amorphous 71.8HfO2–13.5La2O3–9Y2O3–5.8Al2O3 (mol%)
functional: ML-r2SCAN+rVV10
remark: a learned potential made the glass
E: 122 GPa

Ca3F5Cl [C2/c, monoclinic]
functional: ML-r2SCAN+rVV10
predicted E_gap: 6.80 eV

In0.25Al0.4375Ga0.3125As0.5P0.5/GaSb0.5625As0.4375 interface, pseudomorphic on GaAs(001)
functional: ML-HSE06 + spin-orbit coupling
remark: this method failed a lab check
E_v(first layer) - E_v(second layer): -1.17 eV

Pt(111) on YTaO4(010) (M′-fergusonite structure)
functional: ML-r2SCAN+rVV10 with HSE06 band edges
n-type SBH: 1.93 eV

NbTiTa4Hf2 [Immm, orthorhombic]
functional: ML-r2SCAN
shear modulus G: 48.8 GPa

amorphous 90.5Nb2O5–9.5GeO2 (mol%)
functional: ML-r2SCAN
remark: a learned potential made the glass
static relative permittivity ε_r: 23.0

amorphous 68HfO2–25CaO–7SnO2 (mol%)
functional: ML-r2SCAN+rVV10
remark: a learned potential made the glass
dens.: 7.77 g/cm^3

La4Si2O7Te3 [I41/amd, tetragonal], lanthanum diffusion via vacancies, ion charge: 3, path: the easiest
functional: ML-r2SCAN on a learned potential's paths
migration energy: 2.17 eV

two-layer RbSiSeO3F3
functional: ML-r2SCAN+rVV10
remark: this method failed a lab check
work of adhesion (W_ad): 0.250 J m⁻²

TiFeGdPbO6 [P21, monoclinic]
functional: ML-r2SCAN
remark: without LO-TO splitting
highest phonon wavenumber at q = 0 (without LO–TO splitting): 739 cm-1

RuSn2Zr4SbO13 [C2/m, monoclinic], temperature: 300
functional: ML-r2SCAN
lattice contribution to the thermal conductivity at 300 K (directional average, single isotope per element, r2SCAN + BTE): 3.8 W/m-K

amorphous 22Al2O3–37.8HfO2–20.7SiO2–19.5ZrO2 (mol%)
functional: ML-r2SCAN+rVV10
remark: a learned potential made the glass
E: 130 GPa

SnSe2 (0001) [P-3m1] with a TiSe2 (0001) [P-3m1] overlayer
functional: ML-r2SCAN+rVV10
remark: this method failed a lab check
ideal work of separation (W_sep): 0.28 J m⁻²

amorphous Sb33Si6Te50Se11
functional: ML-r2SCAN+D3
remark: a learned potential made the glass
predicted bandgap without tail states: 1.13 eV

GaZn2AsO6 [C2/c, monoclinic]
functional: ML-HSE06
predicted E_gap: 3.62 eV

Na10Zn4Si4O17 [P-43m]
functional: ML-r2SCAN
conduction-band effective mass: 0.47 m_e